Estimated by a model fitted to DFT

When migration of the molybdenum interstitial in zinc-blende ZnTe [F-43m] (q = 0) is calculated with estimated HSE06, the migration barrier is 1.11 eV.

When migration of the yttrium interstitial in ordered crystalline InGaZnO4 [P2/m] (q = +3) is calculated with ML-HSE06, the migration barrier is 1.48 eV.

We ran ML-estimated r²SCAN on migration of the aluminum interstitial in diamond-cubic C [Fd-3m] (q = -1) and found that its migration barrier is 2.97 eV.

We ran surrogate r²SCAN on migration of the tungsten interstitial in orthorhombic Si2N2O [Cmc21] (q = 0) and found that its migration barrier is 1.01 eV.

When migration of the arsenic interstitial in zircon-type HfSiO4 [I41/amd] (q = +5) is calculated with ML-estimated r²SCAN, the migration barrier is 1.52 eV.

We ran surrogate HSE06 on migration of the manganese interstitial in zinc-blende GaSb [F-43m] (q = +2) and found that its migration barrier is 0.64 eV.

When migration of the phosphorus interstitial in 3C-SiC [F-43m] (q = +1) is calculated with estimated r²SCAN, the migration barrier is 1.87 eV.

When vacancy-mediated tungsten diffusion on the nickel sublattice in fluorite-type NiSi2 [Fm-3m] is calculated with surrogate r²SCAN, the migration barrier is 3.37 eV.